| formula | space group | system | method | formation energy [eV] |
|---|---|---|---|---|
| CsTbS2 | No. 166 | neutral sulfur vacancy, S-rich conditions | ML-r2SCAN | 5.06 |
| Ca2Mn3O8 | No. 12 | neutral calcium vacancy, Ca-rich conditions | ML-r2SCAN | 10.43 |
| ScNi2Sr | No. 225 | neutral nickel vacancy, Ni-rich conditions | ML-r2SCAN | 0.00 |
| Mo4AlC3 | No. 194 | neutral aluminum vacancy, Al-rich conditions | ML-r2SCAN | 1.53 |